1. ErPt₂ deposited on 4H-SiC(0001̄): ML-r²SCAN interfacial energy per unit area (γ_int) 1.07 J/m^2
2. Mo₂N deposited on β-Ga₂O₃(100): ML-r²SCAN interfacial energy per unit area (γ_int) 1.04 J/m^2
3. TaGe₂ deposited on AlGaSb₂(001): ML-r²SCAN interfacial energy per unit area (γ_int) 1.20 J/m^2
4. Ca5Si3 on GaAs(001): ML-r²SCAN interfacial energy per unit area (γ_int) -0.85 J/m^2
5. Rh deposited on Ga₂AsSb(001): ML-r²SCAN interfacial energy per unit area (γ_int) -0.46 J/m^2
6. GdSi deposited on AlGaAs₂(110): ML-r²SCAN interfacial energy per unit area (γ_int) -0.36 J/m^2
7. ScPd deposited on 6H-SiC(0001): ML-r²SCAN interfacial energy per unit area (γ_int) 1.50 J/m^2
8. PdGe deposited on AlGaSb₂(110): ML-r²SCAN interfacial energy per unit area (γ_int) 0.41 J/m^2
9. Tl on β-Ga2O3(100): ML-r²SCAN interfacial energy per unit area (γ_int) 0.87 J/m^2
10. HfSn on Ge(110): ML-r²SCAN interfacial energy per unit area (γ_int) 0.31 J/m^2
11. ErPt2 on Ge(111): ML-r²SCAN interfacial energy per unit area (γ_int) 0.29 J/m^2
12. ScGa deposited on Si(110): ML-r²SCAN interfacial energy per unit area (γ_int) 0.05 J/m^2
13. La₅Si₃ deposited on 6H-SiC(0001): ML-r²SCAN interfacial energy per unit area (γ_int) 1.51 J/m^2
14. Ti5Ge3 on Ga2AsSb(001): ML-r²SCAN interfacial energy per unit area (γ_int) 0.53 J/m^2
15. TiIr3 on CdZnTe2(001): ML-r²SCAN interfacial energy per unit area (γ_int) 1.09 J/m^2
16. Hf₃Rh₅ deposited on InGaP₂(001): ML-r²SCAN interfacial energy per unit area (γ_int) 0.51 J/m^2
17. NiZn deposited on 6H-SiC(0001̄): ML-r²SCAN interfacial energy per unit area (γ_int) 1.36 J/m^2
18. Hf₂Cu deposited on c-BN(110): ML-r²SCAN interfacial energy per unit area (γ_int) 2.33 J/m^2
19. PdSi deposited on CdSe(0001̄): ML-r²SCAN interfacial energy per unit area (γ_int) 0.74 J/m^2
20. YAu deposited on Si(001), with interfacial Ga: ML-r²SCAN interfacial energy per unit area (γ_int) 0.23 J/m^2
21. Pd₂Ga deposited on GaN(0001): ML-r²SCAN interfacial energy per unit area (γ_int) 1.67 J/m^2
22. NiGa deposited on AlGaSb₂(110): ML-r²SCAN interfacial energy per unit area (γ_int) 0.76 J/m^2
23. MoP deposited on AlGaN₂(0001): ML-r²SCAN interfacial energy per unit area (γ_int) 1.35 J/m^2
24. TiSi deposited on F-terminated diamond(110): ML-r²SCAN interfacial energy per unit area (γ_int) -3.44 J/m^2